formula  space group  method  volume-normalised absorption cross-section of a small spherical particle in water over 700–1350 nm [μm²/μm³]
Co$_{2}$Ge$_{10}$La$_{5}$Zr$_{4}$  #147  ML-DFT-r2SCAN  4.91
P$_{2}$RuZn  #194  ML-DFT-r2SCAN  6.13
Ag$_{3}$Al$_{10}$Mg$_{3}$V$_{11}$  #146  ML-DFT-r2SCAN  4.03
Sc6CuSb2  P-62m  ML-DFT-r2SCAN  6.49
Ac$_{2}$AuNi$_{2}$  #65  ML-DFT-r2SCAN  5.75
MnTa$_{2}$  #63  ML-DFT-r2SCAN  3.40
Hf$_{2}$InRh$_{3}$  #8  ML-DFT-r2SCAN  5.29
AgAlIn$_{2}$  #47  ML-DFT-r2SCAN  1.99
AlAu$_{5}$Cu$_{4}$  #123  ML-DFT-r2SCAN  1.43
AgCu$_{2}$Sn  #123  ML-DFT-r2SCAN  3.31
AcC$_{3}$Ir$_{4}$  #129  ML-DFT-r2SCAN  5.34
Ga$_{2}$IrMo  #225  ML-DFT-r2SCAN  7.79
Ba$_{3}$Mg$_{8}$Pt  #160  ML-DFT-r2SCAN  5.04
Pd$_{20}$Si$_{6}$Zr$_{3}$  #225  ML-DFT-r2SCAN  5.12
Ba$_{12}$In$_{25}$La$_{18}$Mn$_{5}$  #28  ML-DFT-r2SCAN  4.98
Sb$_{3}$Si$_{3}$Zr$_{10}$  #189  ML-DFT-r2SCAN  5.02